# Surrogate-model predictions for known or invented materials (not simulated directly)

Q: What does ML-r²SCAN give for a (011̄1) slab of trigonal Ce₃Ti₂Al₁₄Pt₁₀ (space group P3, no. 143)?
A: The DFT-r2SCAN adsorption energy of atomic hydrogen is -0.70 eV.

Q: What does ML-r²SCAN give for a (112̄1) slab of hexagonal RuSi (space group P6̄m2, no. 187)?
A: The H₂O adsorption energy using the regularized-restored SCAN (r²SCAN) functional is -0.63 eV.

Q: What does ML-r²SCAN give for the (11-2) surface of Sn2Sb2O5 (space group P2/m)?
A: The DFT-r2SCAN adsorption energy of atomic sulfur is -0.15 eV.

Task: estimate the ML model of the study of adsorption in HSE06 (starting from r2SCAN's structures) result for a (111̄) slab of monoclinic Fe₄B₃ (space group P2/c, no. 13).
Answer: S adsorption energy (HSE06) -1.85 eV

Q: What does an ML model of the study of adsorption in HSE06+D4 (starting from r2SCAN's structures) give for the (110) surface of Sc3Cu6Co2 (space group Im-3m)?
A: The ΔE_N* (HSE06+D4) is -2.30 eV.

Task: estimate the ML-RPBE result for a (103) slab of tetragonal LiBSe₂ (space group I4̄2d, no. 122).
Answer: RPBE adsorption energy of H 0.42 eV

Q: What does ML-RPBE give for a (0001) slab of trigonal Co₃Ir₂Cu₄Ca₂ (space group P3̄m1, no. 164)?
A: The RPBE adsorption energy of H is -0.44 eV.

Q: What does ML-RPBE give for a (112) slab of monoclinic Tb₃V₄GaGe₅Au₄ (space group P2/m, no. 10)?
A: The RPBE adsorption energy of O is -1.51 eV.